Estimated by a model fitted to DFT

Formula, Theory, Remark, W_sep [J/m²]
Zr3AlN(001) on BaMoO3(111), estimated r²SCAN+rVV10, -, 2.55
Fm-3m LaSb(100) on Pbca ZnAs(100), estimated r²SCAN+rVV10, this method failed a lab check: work of separation, 0.71
TiO2(101) (P42/mnm) on CuAlTe2(110), estimated r²SCAN+rVV10, -, 0.62
Al-terminated LiAlO2(101)–Mg(0001) interface, estimated r²SCAN+rVV10, this method failed a lab check: a work of adhesion's change between two substrates, 1.43
Ni2B(101)–Re(0001) interface, estimated r²SCAN+rVV10, "this method has passed no lab check, and failed one on pairs that react", 5.17
HoTl(110) on LuPd(110), estimated r²SCAN+rVV10, -, 2.11
Bi2Ru2O7(111) on As(0001), estimated r²SCAN+rVV10, -, 1.05
rhombohedral LaAlO3(01-12) on BaMoO4(001), estimated r²SCAN+rVV10, -, 0.97
P-3m1 CaZn2P2(0001) on Fm-3m CaSe(100), estimated r²SCAN+rVV10, -, 0.58
Ce(111) on O-ended PtCoO2(0001) (delafossite structure), estimated r²SCAN+rVV10, "this method has passed no lab check, and failed one on pairs that react", 5
Pd3Sn(100) on AgGaS2(110), estimated r²SCAN+rVV10, this method failed a lab check: work of separation, 1.8
SrPd2(111) on monoclinic MoO2(100), estimated r²SCAN+rVV10, -, 1.67